Estimates for ideal, clean interfaces

Formula	Theory	Remark	Work of separation [J/m²]
I41/amd Mo2N(100) on Immm Ti3B4(001)	ML-r²SCAN+rVV10	-	3.44
cubic HfO2(110) grown on Ba2ZrS4(001)	ML-r²SCAN+rVV10	-	0.67
Pt2Ge(10-11) grown on LaPb3(100)	ML-r²SCAN+rVV10	-	2.46
Mg2PN3(100) grown on GeS(100)	ML-r²SCAN+rVV10	-	0.88
Fm-3m Co2MnSi(110) on Pnma NdRhO3(001)	ML-r²SCAN+rVV10	this method failed a lab check: work of separation	2.87
P63/mmc Ru(10-10) on I4/mcm TlInTe2(110)	ML-r²SCAN+rVV10	this method failed a lab check: work of separation	2.52
Pb(100) grown on InTe(100)	ML-r²SCAN+rVV10	-	0.64
P-6m2 WC(10-10) on Pmn21 Te2SO7(010)	ML-r²SCAN+rVV10	this method failed a lab check: work of separation	0.37
Ba3As14(010) grown on KMgF3(110)	ML-r²SCAN+rVV10	-	0.45
film of Cr(110) on Ga2O3(100) (β-gallia structure)	ML-r²SCAN+rVV10	this method failed a lab check: a work of adhesion's change between two substrates	1.43
Fd-3m LiGa(100) on P4/mmm CuAu(001)	ML-r²SCAN+rVV10	-	2.58
CrSb(0001) grown on Bi2Ru2O7(111)	ML-r²SCAN+rVV10	-	2.94